Estimates for ideal, clean interfaces

a cobalt distannide (100)/sodium oxide (110) junction was studied in ML-r²SCAN+rVV10 (remark: this method failed a lab check: work of separation), where its work of separation equals 1 J/m².

P-3m1 ZrTe2(0001) on Pnma BaCu2S2(101) was studied in ML-r²SCAN+rVV10 (remark: this method failed a lab check: work of separation), where its work of separation equals 0.51 J/m².

a Zr₅Al₃C (0001)/zinc telluride (111)B junction was studied in ML-r²SCAN+rVV10 (remark: this method failed a lab check: work of separation), where its work of separation equals 1.57 J/m².

Fm-3m HfO2(111) on Fm-3m Rb2PbCl6(111) was studied in ML-r²SCAN+rVV10, where its work of separation equals 0.37 J/m².

Within ML-r²SCAN+rVV10, a zirconium ditelluride (0001)/t-HfO₂ (101) junction (remark: this method failed a lab check: work of separation) is found to have a work of separation of 0.3 J/m².

Within ML-r²SCAN+rVV10, a strontium selenide (100)/Cu₂ZnGeTe₄ (100) junction is found to have a work of separation of 0.32 J/m².

Within ML-r²SCAN+rVV10, a film of palladium (111) on Al-terminated 211 MAX-type Ti₂AlN (0001) (remark: this method has passed no lab check, and failed one on pairs that react) is found to have a work of separation of 4.63 J/m².

a film of rhodium (111) on MnP-type nickel monosilicide (111) was studied in ML-r²SCAN+rVV10 (remark: this method has passed no lab check, and failed one on pairs that react), where its work of separation equals 4.7 J/m².

Within ML-r²SCAN+rVV10, a film of zirconium (0001) on bismite-type bismuth oxide (010) (remark: this method failed a lab check: a work of adhesion's change between two substrates) is found to have a work of separation of 3.55 J/m².

Within ML-r²SCAN+rVV10, a ScNi₂ (111)/sodium selenide (111) junction (remark: this method failed a lab check: work of separation) is found to have a work of separation of 1.16 J/m².

Within ML-r²SCAN+rVV10, a Nb₃Pt (110)/cubic zirconia (110) junction (remark: this method failed a lab check: work of separation) is found to have a work of separation of 2.85 J/m².

a PtIn₂ (111)/SiGe (110) junction was studied in ML-r²SCAN+rVV10 (remark: this method failed a lab check: work of separation), where its work of separation equals 1.62 J/m².

Within ML-r²SCAN+rVV10, a Sr₄P₂O (110)/KErS₂ (0001) junction is found to have a work of separation of 0.81 J/m².

a TiGa₃ (112)/lithium (110) junction was studied in ML-r²SCAN+rVV10, where its work of separation equals 1.77 J/m².

a Zr₂InN (0001)/terbium arsenide (100) junction was studied in ML-r²SCAN+rVV10, where its work of separation equals 2.63 J/m².

Within ML-r²SCAN+rVV10, a Co₂Al₉ (001)/ScPtSb (100) junction (remark: this method failed a lab check: work of separation) is found to have a work of separation of 2.55 J/m².

a tantalum digermanide (0001)/vanadium nitride (100) junction was studied in ML-r²SCAN+rVV10, where its work of separation equals 1.98 J/m².

a tantalum ditelluride (20-1)/molybdenum diphosphide (021) junction was studied in ML-r²SCAN+rVV10, where its work of separation equals 0.81 J/m².

Within ML-r²SCAN+rVV10, a beryllium (10-10)/tantalum hemicarbide (01-11) junction is found to have a work of separation of 3.83 J/m².

an YCu₅ (11-21)/zirconium (0001) junction was studied in ML-r²SCAN+rVV10, where its work of separation equals 3.32 J/m².

Within ML-r²SCAN+rVV10, a CuAu (110)/Zr₅Si₃ (0001) junction is found to have a work of separation of 3.24 J/m².

a nickel monoboride (110)/Sr₃GeO (100) junction was studied in ML-r²SCAN+rVV10 (remark: this method failed a lab check: work of separation), where its work of separation equals 1.88 J/m².

a pentatungsten trisilicide (101)/NbRh₃ (111) junction was studied in ML-r²SCAN+rVV10, where its work of separation equals 4.99 J/m².

a KInTe₂ (211)/sodium iodide (100) junction was studied in ML-r²SCAN+rVV10, where its work of separation equals 0.21 J/m².

a rock-salt niobium nitride (100)/Zr₅Te₄ (100) junction was studied in ML-r²SCAN+rVV10, where its work of separation equals 0.69 J/m².

Within ML-r²SCAN+rVV10, Pm-3m NbRh3(100) on P-4m2 AlInP2(100) [zincblende (110)] (remark: this method failed a lab check: work of separation) is found to have a work of separation of 3.62 J/m².

a PtCoO₂ (0001)/Pm (0001) junction was studied in ML-r²SCAN+rVV10, where its work of separation equals 5.77 J/m².

Within ML-r²SCAN+rVV10, a magnesium metagermanate (110)/LiC (011) junction is found to have a work of separation of 0.74 J/m².

a LiGa (111)/molybdenum mononitride (11-20) junction was studied in ML-r²SCAN+rVV10, where its work of separation equals 2.28 J/m².

Within ML-r²SCAN+rVV10, a TmAu (111)/tantalum nitride (11-20) (P-6m2) junction is found to have a work of separation of 3.17 J/m².

a Ba₃In₂O₆ (001)/silver phosphate (100) junction was studied in ML-r²SCAN+rVV10, where its work of separation equals 1.06 J/m².

a niobium phosphide (101)/lithium phosphate (100) junction was studied in ML-r²SCAN+rVV10 (remark: this method failed a lab check: work of separation), where its work of separation equals 0.67 J/m².